| Crystal | Symmetry | System | Functional | Remark | Formation energy with Fermi level at valence band top (charge 0) [eV] |
|---|---|---|---|---|---|
| MnHg₃Se₄ | P-43m | mercury-on-selenium antisite defect, Δμ at the growth limit of lowest defect ΔH_f | ML-r²SCAN+rVV10 with HSE06 band edges | further charges may be stable | 1.03 |
| InF3 | R-3c | Er on In's site, in the growth that favours it most | ML-r²SCAN with HSE06 band edges | further charges may be stable | 0.39 |
| Si | P6₃/mmc | substitutional aluminum impurity, Δμ at the growth limit of lowest defect ΔH_f | ML-r²SCAN with HSE06 band edges | further charges may be stable | 0.96 |
| Sr₃MoN₄ | Pmn2₁ | molybdenum vacancy, Δμ at the growth limit of lowest defect ΔH_f | ML-r²SCAN with HSE06 band edges | further charges may be stable | 4.69 |
| CaSc₂O₄ | Fd-3m | substitutional nitrogen impurity at the oxygen site, Δμ at the growth limit of lowest defect ΔH_f | ML-r²SCAN with HSE06 band edges | further charges may be stable | 2.42 |
| wurtzite NiO | - | substitutional indium impurity at the nickel site, Δμ at the growth limit of lowest defect ΔH_f | ML-r²SCAN with HSE06 band edges | further charges may be stable | 2.03 |
| Ag₃PS₄ | Pmn2₁ | substitutional fluorine impurity at the sulfur site, Δμ at the growth limit of lowest defect ΔH_f | ML-r²SCAN with HSE06 band edges | further charges may be stable | 1.66 |
| GeS | Pnma | substitutional strontium impurity at the sulfur site, Δμ at the growth limit of lowest defect ΔH_f | ML-r²SCAN+rVV10 with HSE06 band edges | further charges may be stable | 3.40 |